Machine-learning estimates, not calculations

ML-r2SCAN+rVV10 run on C15 HfMo2(111) on top of orthorhombic Sr2PdO3(001) (remark: this method failed a lab check: work of separation) finished: W_sep = 1.98 J m-2
ML-r2SCAN+rVV10 run on monoclinic zirconium trisulfide (001) on top of cubic rubidium hexachlorostannate (110) finished: W_sep = 0.18 J m-2
ML-r2SCAN+rVV10 run on Cu(001) on Li2CO3(001) (zabuyelite structure) (remark: this method failed a lab check: a work of adhesion's change between two substrates) finished: W_sep = 0.48 J m-2
ML-r2SCAN+rVV10 run on α-Ti3SiC2(0001) on top of antifluorite beryllium carbide (111) (remark: this method failed a lab check: work of separation) finished: W_sep = 3.97 J m-2
ML-r2SCAN+rVV10 run on Fd-3m SrPd2(110) on P4/mmm NbIr(110) finished: W_sep = 3.26 J m-2
ML-r2SCAN+rVV10 run on marcasite-type copper diselenide (010) on top of orthorhombic scandium aluminate (001) (remark: this method failed a lab check: work of separation) finished: W_sep = 0.87 J m-2
ML-r2SCAN+rVV10 run on tetragonal Pt3Ge(101) on top of monoclinic molybdenum dioxide (010) finished: W_sep = 1.62 J m-2
ML-r2SCAN+rVV10 run on C49 zirconium disilicide (010) on top of rhombohedral GST124(0001) (remark: this method failed a lab check: work of separation) finished: W_sep = 1.6 J m-2
ML-r2SCAN+rVV10 run on monoclinic alumina(100) on top of hexagonal lead iodide (0001) finished: W_sep = 0.22 J m-2
ML-r2SCAN+rVV10 run on B27-TiB(101) on top of tetragonal barium orthoplumbate (112) (remark: this method failed a lab check: work of separation) finished: W_sep = 4.4 J m-2
ML-r2SCAN+rVV10 run on cubic YPd3(111) on top of cubic TaIr3(111) finished: W_sep = 4.57 J m-2
ML-r2SCAN+rVV10 run on I-4 Zr3Te(100) on Fm-3m Pt(100) finished: W_sep = 4.79 J m-2
ML-r2SCAN+rVV10 run on Pm-3m SrHg(111) on P213 RhSi(111) finished: W_sep = 2.17 J m-2
ML-r2SCAN+rVV10 run on AlB2-type yttrium disilicide (11-20) on top of cubic scandium trialuminide (100) finished: W_sep = 1.7 J m-2
ML-r2SCAN+rVV10 run on Tl(0001) on Li3PO4(010) (lithiophosphate structure) (remark: this method failed a lab check: a work of adhesion's change between two substrates) finished: W_sep = 0.36 J m-2
ML-r2SCAN+rVV10 run on orthorhombic gold(III) oxide (110) on top of tetragonal lead titanate (100) finished: W_sep = 2.09 J m-2
ML-r2SCAN+rVV10 run on orthorhombic Ag3Sn(001) on top of enargite Cu3AsS4(110) (remark: this method failed a lab check: work of separation) finished: W_sep = 0.7 J m-2
ML-r2SCAN+rVV10 run on P63/m Nb3Se4(10-10) on P2/c ZnWO4(010) (remark: this method failed a lab check: work of separation) finished: W_sep = 1.01 J m-2
ML-r2SCAN+rVV10 run on tetragonal Ti5Si4(100) on top of olivine-type calcium orthogermanate (101) (remark: this method failed a lab check: work of separation) finished: W_sep = 1.83 J m-2
ML-r2SCAN+rVV10 run on orthorhombic zirconium monosilicide (010) on top of bcc potassium(100) finished: W_sep = 0.99 J m-2
ML-r2SCAN+rVV10 run on I4/mmm Ca4P2O(001) on P-3m1 BaMg2P2(0001) finished: W_sep = 0.91 J m-2
ML-r2SCAN+rVV10 run on cubic vanadium dihydride (111) on top of tetragonal tantalum dioxide (100) finished: W_sep = 1.64 J m-2
ML-r2SCAN+rVV10 run on tetragonal tin(101) on top of β-Mo2N(100) finished: W_sep = 2.12 J m-2
ML-r2SCAN+rVV10 run on α-Ga(100) on top of rhombohedral antimony(01-15) finished: W_sep = 0.7 J m-2